## Ir₂Si deposited on Cd₂SeTe(001)
ML-r²SCAN results
interfacial energy σ: 1.19 J/m2

## HgInI (P3m1), (0001) surface
ML-r²SCAN+rVV10 results
surface energy σ: 0.25 J/m2

## Bi₂Se₂S (R3̄m, rhombohedral), vacancy-mediated S self-diffusion, ion charge: -2, path: the easiest
ML-HSE06 on a learned potential's paths results
E_m: 1.34 eV

## SrNbRuAs₂ (I4̄m2, tetragonal)
ML-r²SCAN results
E_form: -0.77 eV/atom

## Be₂AlPN₄ (Pmn2₁, orthorhombic), Be self-interstitial (Beᵢ)
an ML model of the study of a defect (r²SCAN, against HSE06's band edges) results
remark: further charges may be stable
ΔE_f of the defect at midgap under optimal growth conditions for its formation: 4.59 eV

## Ta₂Dy₃Sc (P6₃/mmc, hexagonal), (101̄0) face
ML-r²SCAN results
surface energy σ: 1.17 J/m2

## Sc₄Sn₆W₂Au (Fm3̄m, cubic)
ML-r²SCAN results
bulk modulus K: 101 GPa

## Na₅Gd₄Si₄O₁₆F (I4̄, tetragonal)
ML-r²SCAN results
electron effective mass: 4.1 mₑ